Rough figures, taken from calculations and perturbed at random

diamond cubic Si [Fd-3m], first-neighbour pair formed by substitutional Pt on the Si site and the Bi_Si substitutional defect / approximate HSE06 (remark: Bi_Si–Pt_Si(-1) has rearranged away from the named sites) / reaction energy gain for Bi_Si(0) + Pt_Si(-1) → Bi_Si–Pt_Si(-1): 0.81 eV
GaN [P63mc], interstitial Sb atoms carrying total charge +3, wurtzite / approximate r2SCAN (remark: In r2SCAN another form that isn't compact lies up to 0.1 eV below the one that the barrier counts from) / migration barrier (within the (0 0 1) plane): 0.95 eV
β-Si3N4, first-neighbour pair formed by the O_N substitutional defect and C occupying one N site / approximate HSE06 / +1/0 charge-state transition energy above the VBM: 1.13 eV
zinc-blende GaAs, nearest-neighbor pair of Se on the As site and substitutional Cu on the Ga sublattice / approximate HSE06 / binding energy of the complex formed via Cu_Ga(-1) + Se_As(+1) → Cu_Ga–Se_As(0): 0.94 eV